Compound; Functional; Remark; Result
amorphous Si-C-N (16 at.% C and 7 at.% N, balance Si, 2.215 g/cc); ML-r²SCAN; a learned potential made the glass; static relative permittivity 16
amorphous Zr86Sr14 oxynitride with 56% N; ML-r2SCAN+rVV10; a learned potential made the glass; formation energy per atom -2.5 eV per atom